# Neural-network predictions for real and hypothetical materials (not calculations)

When a neutral Ti-site vacancy in Mn₄TiN₄ (space group P-1, no. 2) (Ti-rich growth conditions) is calculated with ML-r2SCAN meta-GGA, the defect formation enthalpy ΔH_f is 5.09 eV.
When the Hf₂H₇GdO₈Se (1 1 -1) surface (space group P-1, no. 2) (from the bulk band edges) is calculated with ML-r²SCAN+rVV10, the VBM depth below vacuum is 5.86 eV.
We ran ML-r²SCAN+rVV10 with HSE06 band edges on CuPd(110) on a Ta₂O₅(110) substrate and found that its electron barrier height is 2.17 eV.
We ran ML-r2SCAN meta-GGA on amorphous HfO₂ with a Ti₃Be metal gate, interfacial oxygen 7 nm⁻² (remark: a learned potential made the glass; this method failed a lab check) and found that its gate electrode EWF is 3.63 eV.